Crystal, Symmetry, Case, Method, Result
Sb₂TeSe₂, "C2/m, no. 12", at 300 K, ML-r²SCAN+rVV10, frequency below which heat is carried (50%) 27 cm-1
La₅Zn₃Co₆Cu₂Pd₄, "R3m, no. 160", -, ML-r2SCAN, lead of parallel spins over the best other order -8 meV per magnetic atom